Rough figures, taken from calculations and perturbed at random.

Checked the approximate r²SCAN partition energy (inside InAs less inside GaSb) for Cu_i at the InAs/GaSb(001) heterointerface (1.33×10¹⁴ per cm²) and got about -0.1 eV.
Property: transition level below conduction band (0/-2); system: the scandium-hydrogen pair (Sc_Hf–H_i) in HfZrO4 (hafnium zirconate) (#7, an ordered alloy); approximate HSE06 value: about 2.23 eV.
Applied to the sodium tantalate/K0.5Na0.5Ta0.5Sb0.5O3 interface (substrate: SrTiO3(001)), approximate dielectric-dependent hybrid+SOC gives the hole barrier from the first layer into the second as 0.22 eV.
We report the approximate r²SCAN segregation energy (from the interior of Si0.5Ge0.5) for As replacing Ge or Si at the interface between Si0.5Ge0.5 and the Si(111) substrate (1.95×10¹⁴ per cm²) (remark: the alloy is an ordered stand-in) as -0.1 eV.
If approximate HSE06 is used for the nitrogen-zinc pair (NO–ZnGa) in monoclinic gallium sesquioxide (remark: N_O–Zn_Ga(+6) is lower with its parts further apart; N_O–Zn_Ga(+6) may not be converged; the host may rearrange around N_O–Zn_Ga(+4)), the resulting transition level above valence band (+6/+4) is 0.44 eV.
Approximate r²SCAN with HSE06 band edges predicts the hole barrier for 3C-SiC (110) with a dihafnium silicide overlayer (remark: this method failed its lab check) to be 1.5 eV.
Our approximate r²SCAN estimate of the unrelaxed work of separation for PtTi on amorphous SiO2 (remark: a learned potential made the glass) is about 1.86 J/m².
If approximate r²SCAN is used for the interface between the Si0.75Ge0.25 film and the Si(001) substrate (remark: the alloy is an ordered stand-in), the resulting conduction band offset (Si0.75Ge0.25 less Si) is -0.1 eV.
Approximate HSE06 transition level below conduction band (-2/-3) for the carbon-vacancy pair (CN–VN) in β-trisilicon tetranitride (#176): -0.3 eV.
If approximate HSE06 is used for the silicon-titanium pair (SiZr–TiZr) in baddeleyite (zirconium(IV) oxide), the resulting binding energy (positive if they attract) (between neutral defects) is 0.1 eV.
Note that the approximate HSE06 transition level below conduction band (-2/-3) for the vacancy-hydrogen pair (Va_O–H_i) in hexagonal lanthanum sesquioxide (#164) is 0.37 eV.
The approximate HSE06 binding energy (positive if they attract) (Hf_In(+1) + Mo_In(+3) → Hf_In–Mo_In(+4)) for Hf on In's site next to Mo on In's site in bixbyite In2O3 (Ia-3) (remark: Hf_In–Mo_In(+4) may not be converged) is -0.88 eV.
With exchange and correlation described by approximate PBE0, the binding energy (positive if they attract) (Hf_Al(0) + Sc_Al(0) → Hf_Al–Sc_Al(0)) for the hafnium-scandium pair (HfAl–ScAl) in wurtzite aluminium nitride is 0.62 eV.
According to approximate r²SCAN, the metastable transition level above valence band (+1/0) for the gallium-silicon pair (GaAl–SiAl) in alpha-aluminum(III) oxide equals about 6.75 eV.
The approximate r²SCAN free energy of segregation to grain boundaries for P solute in hcp Co at 800 K is about -0.20 eV.
